1. β-AlxIn1−xGaO3 (x = 0.75)/β-AlGaO3 heterojunction, strained to β-Al0.5In0.25Ga1.25O3 (001): an ML model of a dielectric-dependent hybrid + SOC (remark: this method failed a lab check) electron barrier from the first layer into the second 0.43 eV
2. monolayer Sb2Te3 contacted by ZrTe2: ML-r²SCAN+rVV10 with HSE06 band edges (remark: this method failed a lab check) electron barrier 0.42 eV